Learned estimates of DFT results for real and hypothetical materials

Ce7Ni2O16 (I41/amd) / ML-r2SCAN+U / predicted energy gap: 1.5 eV
ScZr2B6 (P6/mmm) / ML-r2SCAN / predicted energy gap: 0.0 eV